Predictions of a model fitted to DFT for materials that may not exist (not simulated directly):

When Zn2Ti3O8 [C2/m] is calculated with ML-DFT (r2SCAN), the largest phonon DOS gap is 0 1/cm.
We ran ML-r2SCAN+rVV10 on orthorhombic Tm2SnS5 [Imma] and found that its largest phonon DOS gap is 5 1/cm.
We ran ML-r2SCAN+rVV10 on BiTe2 [C2/m] and found that its largest phonon DOS gap is 18 1/cm.
We ran ML-DFT (r2SCAN) on orthorhombic SrB6 [Pca2_1] and found that its largest phonon DOS gap is 46 1/cm.